A fitted model's guesses.

Fe3Rh5 in Cmmm was studied in ML-r²SCAN, where its intraband plasma frequency equals 4.45 eV.
Within ML-r²SCAN, HfTaCoNiSi2 in P-1 is found to have a modulus of rigidity (G) of 124 GPa.